Rough figures, taken from calculations and perturbed at random.

Approximate HSE06 puts the energy to transfer the dopant from the Si0.5Ge0.5 interior to the interface for magnesium occupying Ge or Si lattice sites at the interface of Si0.5Ge0.5 on (110)-oriented silicon (1.19×10¹⁴ cm⁻²) (remark: another sort of site lies lower; the alloy is an ordered stand-in) at -0.04 eV.
Our approximate r2SCAN+rVV10 with HSE06 band edges estimate of the n-type Schottky barrier for AuSn4(001) (Ccce)/LaBO3(011) (Pnma) (remark: this method failed a lab check: a barrier's change between two metals on one substrate) is 3.47 eV.
For Ge on (110) Si with Tl substitution for either Ge or Si at the interface (1.59×10¹⁴ cm⁻²), we find the approximate r2SCAN impurity energy at the interface relative to the Ge interior to be about 0.03 eV.
When the MoSTe/HfSeS vdW heterojunction (remark: unreliable, as it has next to no gap) is treated with approximate r2SCAN+rVV10 with HSE06 band edges, the conduction band offset ΔE_c (positive if lower in HfSeS) is about 1.0 eV.
